Estimates only: a machine-learned model predicted what each named method would give, and no value below is a calculation or measurement. Some random noise has been added.

Next is a dopant-vacancy complex of composition Te2S2V in Si (remark: all defects neutral), where ML-estimated HSE06 puts the total binding energy at 11.28 eV.
ML-estimated HSE06 binding energy (energy released when two neutral defects form a neutral pair) for Sn on the W sublattice and one N atom adsorbed on the sheet on neighbouring sites in monolayer WSe2: 1.0 eV.
Density functional theory with ML-estimated r2SCAN puts the relaxed separation work for Au(111) in contact with RhSi(001) (FeSi structure) across an interface containing Cl at an areal density of 8.2 nm^-2 (remark: not checked against measurements) at 0.3 J/m².
Evaluating the total binding energy (neutral cluster relative to all its separate neutral parts, positive if bound) for the BIn3V complex in Si (Fd-3m) with ML-estimated HSE06 gives about 5.5 eV.
The ML-estimated HSE06 result for the defect binding energy (pair and separate parts all uncharged, positive means bound) of substitutional Cr on the Ge site and the Co_i defect in adjacent positions in the SiGe (F-43m) lattice is 1.78 eV.
What does ML-estimated r2SCAN give for the segregation energy (energy change on moving the dopant from inside the semiconductor to its most stable interface site) of the VGe2/Si(001) heterointerface hosting one Be atom in place of a host Si atom (remark: an idealized interface)? about -2.3 eV.
With the ML-estimated r2SCAN functional, the relaxed work of adhesion for In(101) bonded to SiC(11-20) (4H structure) with 12.1 F atoms per square nanometre in between (remark: not checked against measurements) works out to about 2.33 J/m2.
With exchange and correlation described by ML-estimated r2SCAN, the segregation energy (energy change on moving the dopant from inside the semiconductor to its most stable interface site) for the Cu2As/Si(001) interface with an interstitial Al atom (remark: an idealized interface) is -2.33 eV.
Note that the ML-estimated HSE06 pair dissociation energy (energy needed to split the neutral pair into isolated neutral defects) for the nearest-neighbour pair of Cu on the W sublattice and an adsorbed Al atom in monolayer WSe2 is 3.2 eV.
The ML-estimated HSE06 number for the neutral-pair binding energy of the 1NN complex of B substituting for Si with one Al atom in an interstitial position in SiGe, ordered as zinc blende (the real alloy is random) is 1.6 eV.
